Output of a DFT surrogate for possibly hypothetical materials (not simulated directly):

[an ML model of a dielectric-dependent hybrid + spin-orbit coupling] AgNbO3/K0.5Na0.5NbO3 on KTaO3(001) (remark: this method failed a lab check): VBO (AgNbO₃ relative to K₀.₅Na₀.₅NbO₃) = 0.63 eV
[an ML model of a dielectric-dependent hybrid + spin-orbit coupling] CaSnO₃/SrZr₀.₂₅Sn₀.₇₅O₃ interface grown on PbTiO₃(001) (remark: this method failed a lab check): VBO (CaSnO₃ relative to SrZr₀.₂₅Sn₀.₇₅O₃) = -0.08 eV
[an ML model of a dielectric-dependent hybrid + spin-orbit coupling] PbSn₀.₇₅Ti₀.₂₅O₃/KTa₀.₇₅Nb₀.₂₅O₃ interface grown on BaZrO₃(001) (remark: this method failed a lab check): VBO (PbSn₀.₇₅Ti₀.₂₅O₃ relative to KTa₀.₇₅Nb₀.₂₅O₃) = 0.35 eV
[an ML model of a dielectric-dependent hybrid + spin-orbit coupling] La0.5Bi0.5Al0.75Sc0.25O3/PbTiO3 on SrTiO3(001) (remark: this method failed a lab check): VBO (La₀.₅Bi₀.₅Al₀.₇₅Sc₀.₂₅O₃ relative to PbTiO₃) = -0.82 eV
[an ML model of a dielectric-dependent hybrid + spin-orbit coupling] KTaO₃/LaAlO₃ interface grown on NdScO₃(001) (remark: this method failed a lab check): VBO (KTaO₃ relative to LaAlO₃) = -0.14 eV
[an ML model of a dielectric-dependent hybrid + spin-orbit coupling] Ba₀.₅Pb₀.₅TiO₃/SrTi₀.₇₅Ge₀.₂₅O₃ interface grown on KNbO₃(001) (remark: this method failed a lab check): VBO (Ba₀.₅Pb₀.₅TiO₃ relative to SrTi₀.₇₅Ge₀.₂₅O₃) = 0.66 eV
[an ML model of a dielectric-dependent hybrid + spin-orbit coupling] KTaO₃/KTa₀.₅Sb₀.₅O₃ interface grown on KTa₀.₇₅Sb₀.₂₅O₃(001) (remark: this method failed a lab check): VBO (KTaO₃ relative to KTa₀.₅Sb₀.₅O₃) = 0.31 eV
[an ML model of a dielectric-dependent hybrid + spin-orbit coupling] PbZr0.25Sn0.75O3/Sr0.5Pb0.5TiO3 on LaInO3(001) (remark: this method failed a lab check): VBO (PbZr₀.₂₅Sn₀.₇₅O₃ relative to Sr₀.₅Pb₀.₅TiO₃) = -0.30 eV